Estimated by a model fitted to DFT

Calculations on F substituting for O in the first coordination shell of a single C atom replacing O in C-type Y2O3 with ML-predicted HSE06 (remark: shallow levels aren't counted) yield a ε(+1/0) above the valence band maximum of 3.01 eV.